Calculated results with some random noise added

crystal	space group	system	functional	remark	result
periclase (MgO)	-	Na on Mg's site next to Sc on Mg's site	approximate HSE06	-	binding energy in the neutral charge state 6.88 eV
CaF2	Fm-3m	Na replacing a Ca atom	approximate HSE06	-	energy of the +1/0 transition above the valence band top 1.05 eV
zinc-blende GaAs	F-43m	nearest-neighbour pair of Sn occupying one Ga site and the In_Ga substitutional defect	approximate HSE06	-	defect-pair binding energy for In_Ga(0) + Sn_Ga(+1) → In_Ga–Sn_Ga(+1) 0.17 eV
rutile SnO2	-	In_Sn-In_Sn complex	approximate HSE06	-	defect-pair binding energy for In_Sn(-1) + In_Sn(0) → In_Sn–In_Sn(-1) 0.38 eV
diamond cubic Si	Fd-3m	N interstitial and one C atom in place of a host Si atom side by side	approximate HSE06	-	E(0/-1) − E_VBM 0.75 eV
cubic BAs	F-43m	Be-on-B substitution immediately neighbouring Si at a site normally held by As	approximate HSE06	-	distance of the 0/-1 level below the conduction band 1.24 eV
BN	-	diffusing In interstitials in the +1 charge state, zinc-blende	approximate r2SCAN	-	long-range migration barrier (in all three dimensions) 6.5 eV
fcc Au	-	vacancy-mediated Si_Au (V_Au partner)	approximate r2SCAN	-	migration barrier (in all three dimensions) 0.26 eV
wurtzite GaN	-	complex of oxygen at a nitrogen site and oxygen replacing a nitrogen atom	approximate HSE06	-	complex binding energy, O_N(+1) + O_N(+1) + 2 e⁻ → O_N–O_N(0) 0.08 eV
monoclinic ZrO2	-	complex of substitutional Hf on the Zr sublattice and a La atom occupying a Zr site	approximate HSE06	the host may rearrange around Hf_Zr–La_Zr(+1)	position of the +2/+1 level above the VBM 0.55 eV
HfO2	P21/c	interstitial K diffusion, monoclinic, charge +1	approximate r2SCAN	-	diffusion barrier (along [0 1 0]) 2.41 eV
diamond-cubic Ge	Fd-3m	H_i defect in the first coordination shell of N on the Ge sublattice	approximate HSE06	at or just beyond a band edge in HSE06	+1/0 charge-state transition energy above the VBM 0.2 eV